Surrogate-model predictions

surrogate HSE06 predicts that the C_O substitutional defect directly beside a vacant Si site in α-quartz SiO2 (remark: shallow levels aren't counted) has a location of ε(-1/-2) above the valence band edge of 5.42 eV.
surrogate HSE06 gives As on O's site next to F on O's site in monoclinic HfO2 (P21/c) (remark: shallow levels aren't counted) a transition level for +4/+3 relative to the VBM of 1.86 eV.
estimated HSE06 predicts that Fe at a site normally held by Al and Al occupying one O site on neighbouring sites in θ-Al2O3 (remark: shallow levels aren't counted) has a E(+1/0) − E_VBM of 3.77 eV.
surrogate HSE06 gives the nearest-neighbour configuration of one Ga atom in place of a host Hf atom and a single K atom replacing Hf in Hf0.5Zr0.5O2 in hafnia's polar orthorhombic form, with Hf and Zr in alternate (001) planes (remark: shallow levels aren't counted) a -1/-2 charge-state transition energy above the VBM of 1.29 eV.
ML-predicted HSE06 gives a Ti atom occupying a Ga site next to Y replacing a Ga atom in α-GaN (remark: shallow levels aren't counted) a thermodynamic charge transition level (+1/0) from the valence band of 2.89 eV.
estimated HSE06 gives the 1NN complex of a single Pt atom replacing Si with one K atom in an interstitial position in silicon (remark: shallow levels aren't counted) a ε(0/-1) above the valence band maximum of 0.95 eV.
surrogate HSE06 predicts that the nearest-neighbour configuration of an empty N lattice site and a single Cl atom replacing N in BN (F-43m) (remark: shallow levels aren't counted) has a E(+3/+2) − E_VBM of 2.45 eV.
ML-HSE06 predicts that a complex of substitutional Ca on the Al sublattice and a C interstitial in wurtzite AlN (remark: shallow levels aren't counted) has a +1/0 ionization level above the VBM of 2.22 eV.